CaNb2In3 (space group P4/mmm) was studied in ML-DFT-r2SCAN, where its plasma frequency ωp equals 3.9 eV.
Within ML-DFT-HSE06, orthorhombic Sc6Li6H3Cl3O13 (space group Pnma, orthorhombic) is found to have a predicted energy band gap of 5.5 eV.
Within ML-DFT-r2SCAN, monoclinic Sn3Zn3Ca2S11 (space group C2/m, monoclinic) is found to have a formation energy of -1.0 eV atom⁻¹.
Within ML-DFT-r2SCAN, a (001)-oriented surface of monoclinic NaSiNbO5 (space group C2/c, monoclinic) is found to have a γ_surf of 1.1 J/m^2.
Within ML-DFT-r2SCAN, Co0.65Zr0.2B0.15 metallic glass (remark: a learned potential made the glass) is found to have a formation energy of -0.1 eV atom⁻¹.
monoclinic Ir5In3S12 (space group C2/c, monoclinic) (temperature: 300) was studied in ML-r2SCAN+rVV10, where its direction-averaged phonon thermal conductivity of the isotopically pure crystal at 300 K from the Boltzmann transport equation with r2SCAN equals 11 W/mK.
Within ML-r2SCAN+rVV10, orthorhombic Y4TeSe2 (space group Cmcm, orthorhombic) is found to have a predicted energy band gap of 0.0 eV.
Sb substituting for Sn (Sb_Sn) in trigonal CBTS (BaCu2SnS4) (space group P3121, trigonal) was studied in ML-r2SCAN with HSE06 band edges (remark: further charges may be stable), where its transition level ε(0/-) measured from the VBM equals 1.1 eV.